Surrogate-model predictions

ML-HSE06 run on theta-Al2O3 in C2/m, nearest-neighbour configuration of the Cl_O substitutional defect and a single F interstitial finished: binding energy of the neutral pair = 6.18 eV